A machine-learned model estimated all of the following values to approximate the stated functional; they are not calculations or measurements. Some random noise has been added.

Using ML-r2SCAN meta-GGA, we find that the work of separation (relaxed, with the impurity staying on whichever surface gives the lower energy) for Bi(0001) on ZrSiO$_4$(101) with an amount of C equivalent to 2.00 ML between them (remark: not checked against measurements) is about 0.37 J/m^2.
The E_b (neutral defects, energy released on pairing) for Mn at an interstitial site complexed with Cu at an interstitial site (Mnᵢ–Cuᵢ) in ceria (ceric oxide) (Fm3̄m), according to ML-HSE06 hybrid DFT, is about 1.08 eV.
System: an extra Mn atom between lattice sites at the Si(001) face beneath a layer of V$_2$H (remark: an idealized interface); functional: ML-r2SCAN meta-GGA; interfacial segregation energy (energy at the preferred interface site, taking the semiconductor interior as zero): -3.6 eV.
The ML-HSE06 hybrid DFT number for the binding energy (energy released when two neutral defects form a neutral pair) of a defect pair in 1L WSe$_2$ with a single W vacancy next to an added Hf atom on top of the layer is 6.2 eV.
For interstitial Cr at an interface site in the Eu/Si(001) stack (remark: an idealized interface), the best-site segregation energy (interface minus semiconductor interior) expected from ML-r2SCAN meta-GGA is -3.1 eV.
What does ML-r2SCAN meta-GGA give for the relaxed separation work of the interface between Sn(100) and VN(001) containing 8.0 atoms/nm² of O (remark: not checked against measurements)? 1.22 J/m^2.
For the complex formed by an yttrium atom occupying a germanium lattice site and a silver interstitial in zinc-blende Si₀.₅Ge₀.₅ (ordered alloy), ML-HSE06 hybrid DFT gives the pairing energy for neutral defects (isolated defects minus complex) as about 2.9 eV.
At the ML-r2SCAN meta-GGA level, the solute segregation energy (energy with the dopant at its preferred interface site less that with it in the semiconductor) for one Au atom in an interstitial position at the SiGe(110) face beneath a layer of HfIr$_3$ (remark: an idealized interface) is about -2.0 eV.
Next is a pair made of a Na interstitial defect and a Sn dopant on a Ge site in zincblende Si0.5Ge0.5 (ordered arrangement of the alloy atoms), where ML-HSE06 hybrid DFT puts the binding energy of the complex (neutral pair from neutral constituents, positive means attraction) at about 0.0 eV.
In ML-HSE06 hybrid DFT, the pairing energy (neutral defects, isolated defects minus complex) associated with the Y-W pair (Y_Si–W_Si) in 3C-silicon carbide (No. 216) is 1.2 eV.
This section concerns the Pd(001)/NbN(001) interface after the addition of H at 1/4 monolayer coverage (remark: not checked against measurements), whose work of separation after relaxation in ML-r2SCAN meta-GGA is 1.9 J/m^2.
Turning to the defect formed when a vacancy left by a missing Te atom captures an adsorbed Pt atom in 1L MoTe$_2$, the ML-HSE06 hybrid DFT binding energy (energy released when two neutral defects form a neutral pair) amounts to 3.07 eV.
Property: pairing energy (energy cost of separating the pair) for neutral pair from neutral constituents; system: the zinc interstitial paired with a bismuth substitutional on lanthanum in rhombohedral lanthanum aluminum oxide; ML-HSE06 hybrid DFT value: 2.04 eV.
For the best-site segregation energy (interface minus semiconductor interior) for substitutional B on the Si site at the Si(111) face beneath a layer of Rh (fcc) (remark: an idealized interface), the ML-r2SCAN meta-GGA value is -0.6 eV.
If you need the interfacial dopant segregation energy for an interstitial B atom at the SiGe(110) face beneath a layer of CoSi$_2$ (fluorite type) (remark: an idealized interface), ML-r2SCAN meta-GGA gives -2.3 eV.
Entry for Te occupying one Si site sitting between the YGa$_6$ film and the Si(111) surface (remark: an idealized interface): ML-r2SCAN meta-GGA interfacial segregation energy = -2.2 eV.
